Machine-learning estimates for possibly hypothetical materials (not first-principles results)

At the ML-DFT (r2SCAN) level, Zr6Hf4P3Sb3 (space group No. 189) shows a bulk modulus K of 135 GPa. At the ML-DFT (r2SCAN) level, the (121) face of Mg2La (space group No. 74) shows a workfunction of 3.29 eV. At the ML-DFT (r2SCAN) level, Ba8PtAu4 (space group R-3m) shows a formation energy from the elements of -0.63 eV per atom. At the ML-DFT (r2SCAN) level, Ga3Cu7 (space group No. 12) shows a bulk modulus K of 145 GPa. According to ML-r2SCAN+rVV10 with HSE06 band edges, the lithium telluride (111)/rubidium fluoride (100) interface has a valence-band edge of Li2Te above that of RbF of 4.60 eV. At the ML-r2SCAN+rVV10 level, LaY2Te6As3 (space group P3m1) shows a bulk modulus K of 32.1 GPa. At the ML-r2SCAN+rVV10 level, non-crystalline Te0.86Ga0.14 (remark: a learned potential made the glass) shows an elastic modulus (E) of 20.6 GPa. According to ML-r2SCAN+rVV10, aluminum(111) on a magnesium silicide (110) substrate (remark: this method failed a lab check) has a work of separation per unit area of 1.20 J m⁻². According to ML-r2SCAN+rVV10, silver(001) deposited on Ti-terminated calcium titanate (010) (remark: this method failed a lab check) has an interface separation energy of 0.88 J m⁻². According to ML-r2SCAN+rVV10, the (201) surface of KSb (space group P4/mmm) has a workfunction of 2.66 eV. At the ML-r2SCAN+rVV10 level, C14H11KO4 (space group P-1) shows a formation energy from the elements of -0.35 eV per atom. According to ML-DFT (r2SCAN), the (10-11) face of Mo7N9 (space group No. 150) has a workfunction of 4.65 eV. According to ML-r2SCAN+rVV10, Pt2CrY18Se12 (space group No. 31) has a formation energy from the elements of -1.66 eV per atom. At the ML-HSE06 with spin–orbit coupling level, the interface of In0.0625Al0.25Ga0.6875As with In0.1875Ga0.8125As, pseudomorphic on GaAs(001) (remark: this method failed a lab check) shows a conduction-band edge of In0.1875Ga0.8125As above that of In0.0625Al0.25Ga0.6875As of -0.33 eV. At the ML-r2SCAN+rVV10 level, the (0001) surface of Sb2Te5AsS (space group P-3m1) shows an E_surf of 0.16 J m⁻². At the ML-HSE06 with spin–orbit coupling level, the interface of In0.1875Ga0.8125As0.25Sb0.75 with Hg0.125Mg0.875S, pseudomorphic on Si0.375Ge0.625(001) (remark: this method failed a lab check) shows a conduction-band edge of Hg0.125Mg0.875S above that of In0.1875Ga0.8125As0.25Sb0.75 of 0.05 eV. At the ML-hybrid DFT (HSE06) level, MgSe (space group No. 205) shows a predicted Eg of 3.04 eV. According to ML-r2SCAN+rVV10 with HSE06 band edges, the Zr3O(0001)/gallium antimonide (100) contact, coincidence cell 2 (remark: this method failed a lab check) has an n-type Schottky barrier of 0.55 eV. According to ML-r2SCAN with HSE06's shift, non-crystalline Te0.44Sb0.31Ti0.25 (remark: a learned potential made the glass; this method failed a lab check) has a predicted Eg (Tauc) of 1.03 eV. According to ML-r2SCAN+rVV10, a dilute Co solute in Bi (space group R-3m) has a solution energy E_sol (elemental solute reference) of 2.28 eV. At the ML-DFT (r2SCAN) level, non-crystalline Al0.59Mg0.38Si0.03O1.33 (remark: a learned potential made the glass) shows a predicted gap with tail states of 3.79 eV. At the ML-DFT (r2SCAN) level, the (11-1) surface of Ti3Pt4Zn2 (space group C2/m) shows a workfunction of 4.14 eV. According to ML-r2SCAN+rVV10, indium(001) on a molybdenum trisulfide (001) (P4/nmm) substrate (remark: this method failed a lab check) has a work of separation per unit area of 0.49 J m⁻². According to ML-r2SCAN with HSE06 band edges, a fluorine-on-oxygen substitution (FO) in CdCa7O8 (space group No. 225) (remark: further charges may be stable) has an acceptor level (0/-1) above Ev of 4.48 eV.